Surrogate-model predictions

compound, method, remark, interfacial work of separation [J/m2]
Ca(111)/B-terminated NbB2(0001) interface, estimated r2SCAN+rVV10, "this method has passed no lab check, and failed one on pairs that react", 3.19
D0a Cu3Al(001)/tetragonal Mo2N(100) interface, estimated r2SCAN+rVV10, -, 2.96